This document contains no calculations or measurements, only machine-learned estimates of what each named method would give. Some random noise has been added.

Density functional theory with ML-predicted r2SCAN puts the segregation energy for one Ti atom in an interstitial position at the interface of Ge(111) with an overlayer of PdSi (remark: an idealized interface) at about -2.7 eV.
In the case of Ga occupying one Si site at the interface of TiB on Si(110) (remark: an idealized interface), the interface segregation energy (referenced to the dopant inside the semiconductor, negative if the best interface site attracts it) from ML-predicted r2SCAN is -0.7 eV.
When Er (hcp) on SiGe(100) with an interstitial F atom at the interface (remark: an idealized interface) is treated with ML-predicted r2SCAN, the interface segregation energy is about -4.4 eV.
Density functional theory with ML-predicted r2SCAN puts the interfacial segregation energy (energy at the preferred interface site, taking the semiconductor interior as zero) for the Se-on-Si substitution at the interface of Si(100) with an overlayer of YGa2 (remark: an idealized interface) at -3.3 eV.
For a system consisting of a single B interstitial at the interface that Si(100) forms with Cu (remark: an idealized interface), the ML-predicted r2SCAN dopant segregation energy (best interface site relative to the semiconductor interior, negative if the interface is preferred) is about -3.2 eV.
Within the ML-predicted r2SCAN approximation, the segregation energy per atom (most stable interface position minus a position inside the semiconductor) for Ni5Ga3 on Si(111) with an interstitial Sc atom at the interface (remark: an idealized interface) takes the value -2.9 eV.
According to ML-predicted r2SCAN, the segregation energy for In on the Si sublattice placed at the Y3Si5-on-SiGe(100) interface (remark: an idealized interface) equals about -1.28 eV.
In the case of interstitial Mn at an interface site in the Rh2Si/Si(111) stack (remark: an idealized interface), the dopant segregation energy (positive if the dopant prefers the semiconductor interior to every interface site) from ML-predicted r2SCAN is -1.93 eV.
The best-site segregation energy (interface minus semiconductor interior) obtained with ML-predicted r2SCAN for In substituting for Si at the junction of TaRh3 (relaxed from COD 1537859) and Si(100) (remark: an idealized interface) is -1.5 eV.
For the best-site segregation energy for an interstitial Ta atom placed at the Ni2Ga3-on-Si(110) interface (remark: an idealized interface), the ML-predicted r2SCAN value is about -2.24 eV.
Entry for a substitutional Ge atom at the interface of Si(111) with an overlayer of Ta5Si3 (remark: an idealized interface): ML-predicted r2SCAN segregation energy (final minus initial energy as the dopant leaves the semiconductor interior for the best interface site) = 0.27 eV.
Q: What is the ML-predicted r2SCAN best-site segregation energy for substitutional Ga at the boundary between SiGe(100) and a film of Lu (remark: an idealized interface)? A: -0.37 eV.
Using ML-predicted r2SCAN, we find that the interface segregation energy for ZrGe2 on SiGe(110) with one Li atom in an interstitial position at the interface (remark: an idealized interface) is about -1.0 eV.
With exchange and correlation described by ML-predicted r2SCAN, the bulk-to-interface segregation energy for Te substituting for Si where LaZn4 meets Si(100) (remark: an idealized interface) is -3.0 eV.
Entry for W on Si(100) with a single Ti interstitial at the interface (remark: an idealized interface): ML-predicted r2SCAN segregation energy (negative when the best interface site is more stable than a site inside the semiconductor) = -1.81 eV.
For a system consisting of the VGe2/Si(110) interface with the B interstitial (remark: an idealized interface), the ML-predicted r2SCAN segregation energy per dopant atom is -3.71 eV.
For P occupying one Si site at the interface of HfW2 on Si(110) (remark: an idealized interface), ML-predicted r2SCAN gives the dopant segregation energy (best interface site relative to the semiconductor interior, negative if the interface is preferred) as -1.8 eV.
Note on a single F interstitial at the interface of Si(110) with an overlayer of Ti3Pd5 (remark: an idealized interface): segregation energy per atom (most stable interface position minus a position inside the semiconductor) with ML-predicted r2SCAN is -0.90 eV.
